ML-r2SCAN gives non-crystalline SiMgAlOx (Si:Mg:Al = 46:33:21) (remark: a learned potential made the glass) a formation energy per atom of -2.97 eV per atom. ML-r²SCAN+D3 predicts that non-crystalline Ge–Si–Sb–S (22 at.% Ge, 6 at.% Si, 14 at.% Sb and 58 at.% S) (remark: a learned potential made the glass) has a formation energy per atom of -0.29 eV per atom. ML-r²SCAN+D3 predicts that non-crystalline Ge–Si–Te (19 at.% Ge, 48 at.% Si and 33 at.% Te) (remark: a learned potential made the glass) has a formation energy per atom of 0.00 eV per atom. ML-r2SCAN predicts that amorphous Al54Sb24Ta22 oxide (remark: a learned potential made the glass) has a formation energy per atom of -2.74 eV per atom. ML-r2SCAN predicts that non-crystalline SiSrOx (Si:Sr = 80:20) (remark: a learned potential made the glass) has a formation energy per atom of -3.00 eV per atom. ML-r²SCAN+D3 predicts that non-crystalline As–Te–Se (16 at.% As, 37 at.% Te and 47 at.% Se) (remark: a learned potential made the glass) has a formation energy per atom of 0.05 eV per atom. ML-r²SCAN+D3 gives non-crystalline Al–Se–S (19 at.% Al, 69 at.% Se and 12 at.% S) (remark: a learned potential made the glass) a formation energy per atom of -0.29 eV per atom. ML-r2SCAN predicts that non-crystalline SiLaOx (Si:La = 58:42) (remark: a learned potential made the glass) has a formation energy per atom of -3.29 eV per atom. ML-r2SCAN predicts that non-crystalline Si-Al-Y-O-N (cation ratio Si:Al:Y = 61:23:16, N/(N+O) = 0.06) (remark: a learned potential made the glass) has a formation energy per atom of -2.96 eV per atom. ML-r2SCAN predicts that non-crystalline Ge-Ti-O-N (cation ratio Ge:Ti = 95:5, N/(N+O) = 0.12) (remark: a learned potential made the glass) has a formation energy per atom of -1.94 eV per atom. ML-r2SCAN predicts that non-crystalline LaAlTiSiOx (La:Al:Ti:Si = 53:31:8:8) (remark: a learned potential made the glass) has a formation energy per atom of -3.44 eV per atom. ML-r²SCAN+D3 gives non-crystalline Ga–Ge–Sb–Te (12 at.% Ga, 48 at.% Ge, 7 at.% Sb and 33 at.% Te) (remark: a learned potential made the glass) a formation energy per atom of -0.03 eV per atom. ML-r2SCAN gives non-crystalline SiScOx (Si:Sc = 96:4) (remark: a learned potential made the glass) a formation energy per atom of -2.94 eV per atom. ML-r2SCAN predicts that non-crystalline MgTaAlSiOx (Mg:Ta:Al:Si = 46:24:22:8) (remark: a learned potential made the glass) has a formation energy per atom of -2.99 eV per atom. ML-r²SCAN+D3 gives non-crystalline Ge–Si–Se (12 at.% Ge, 10 at.% Si and 78 at.% Se) (remark: a learned potential made the glass) a formation energy per atom of -0.16 eV per atom. ML-r²SCAN+D3 predicts that non-crystalline Ga–Ge–Te–Se–O (29 at.% Ga, 18 at.% Ge, 19 at.% Te, 9 at.% Se and 25 at.% O) (remark: a learned potential made the glass) has a formation energy per atom of -0.67 eV per atom.